Estimates for ideal, clean interfaces

When Ni5Ge3 (100) [C2] with a NiSb2 (101) [Pnnm] overlayer is calculated with ML-r2SCAN+rVV10, the interfacial work of separation is 2.37 J m-2. We ran ML-r2SCAN+rVV10 on Nb3Se4 (10-10) [P6_3/m] with an In (110) [I4/mmm] overlayer and found that its interfacial work of separation is 1.25 J m-2. When Cmmm Ta5B6(010) on Pa-3 MgTe2(100) is calculated with ML-r2SCAN+rVV10 (remark: this method failed a lab check: work of separation), the interfacial work of separation is 1.34 J m-2. When NaInS2 (10-14) [R-3m] with a Co3O4 (110) [Fd-3m] overlayer is calculated with ML-r2SCAN+rVV10, the interfacial work of separation is 1.13 J m-2. When Ru (0001) [P6_3/mmc] with a HoMg (100) [Pm-3m] overlayer is calculated with ML-r2SCAN+rVV10, the interfacial work of separation is 3.62 J m-2. We ran ML-r2SCAN+rVV10 on Fm-3m Au(110) on Fd-3m ZnRh2O4(110) (remark: this method failed a lab check: work of separation) and found that its interfacial work of separation is 1.93 J m-2. We ran ML-r2SCAN+rVV10 on Fm-3m ZrO2(110) on Pnma YF3(010) and found that its interfacial work of separation is 1.24 J m-2. We ran ML-r2SCAN+rVV10 on ScPt3 (100) [Pm-3m] with a Nb2AlC (0001) [P6_3/mmc] overlayer and found that its interfacial work of separation is 5.75 J m-2. We ran ML-r2SCAN+rVV10 on SnSe (100) [Pnma] with a PtIn2 (110) [Fm-3m] overlayer (remark: this method failed a lab check: work of separation) and found that its interfacial work of separation is 0.84 J m-2. We ran ML-r2SCAN+rVV10 on AlAs (110) [F-43m] with a HfRu (100) [Pm-3m] overlayer (remark: this method failed a lab check: work of separation) and found that its interfacial work of separation is 3.15 J m-2. When Ca3WO6 (010) [P2_1/c] with a Ti2AlC (0001) [P6_3/mmc] overlayer is calculated with ML-r2SCAN+rVV10 (remark: this method failed a lab check: work of separation), the interfacial work of separation is 2.96 J m-2. We ran ML-r2SCAN+rVV10 on YB2 (11-20) [P6/mmm] with a W (110) [Im-3m] overlayer and found that its interfacial work of separation is 3.88 J m-2. We ran ML-r2SCAN+rVV10 on Ru4Si3 (010) [Pnma] with a NiSi (001) [Pnma] overlayer and found that its interfacial work of separation is 3.38 J m-2. When Cmmm Ta5B6(010) on P63/m Nb3S4(10-10) is calculated with ML-r2SCAN+rVV10, the interfacial work of separation is 2.59 J m-2. We ran ML-r2SCAN+rVV10 on Fm-3m Cs2PtCl6(110) on Fm-3m Li2S(110) and found that its interfacial work of separation is 0.24 J m-2. When R-3m MoB2(10-14) on Fm-3m ErSb(100) is calculated with ML-r2SCAN+rVV10, the interfacial work of separation is 1.83 J m-2. We ran ML-r2SCAN+rVV10 on Pb2ZrTiO6 (100) [I4mm] [perovskite (110)] with a LaLuO3 (100) [Pnma] overlayer and found that its interfacial work of separation is 2.73 J m-2. We ran ML-r2SCAN+rVV10 on BaO (100) [Fm-3m] with a CaP (10-10) [P-62m] overlayer and found that its interfacial work of separation is 0.82 J m-2. When P21/c Pt5Se4(001) on Pm-3m RbCaF3(100) is calculated with ML-r2SCAN+rVV10 (remark: this method failed a lab check: work of separation), the interfacial work of separation is 0.42 J m-2. When MgS (100) [Fm-3m] with a CaUO4 (01-12) [R-3m] overlayer is calculated with ML-r2SCAN+rVV10, the interfacial work of separation is 0.6 J m-2. We ran ML-r2SCAN+rVV10 on PrMg (110) [Pm-3m] with a Hf5Al3N (10-10) [P6_3/mcm] overlayer and found that its interfacial work of separation is 2.3 J m-2. When SrTiO3 (110) [Pm-3m] with an YGe3 (010) [Cmcm] overlayer is calculated with ML-r2SCAN+rVV10 (remark: this method failed a lab check: work of separation), the interfacial work of separation is 1.5 J m-2. We ran ML-r2SCAN+rVV10 on Cu2ZnSiTe4 (001) [I-42m] with an Os (10-10) [P6_3/mmc] overlayer (remark: this method failed a lab check: work of separation) and found that its interfacial work of separation is 2.01 J m-2. We ran ML-r2SCAN+rVV10 on Pt(111) on Ti-ended CaTiO3(010) (orthorhombic perovskite structure) (remark: this method failed a lab check: a work of adhesion's change between two substrates) and found that its interfacial work of separation is 1.4 J m-2.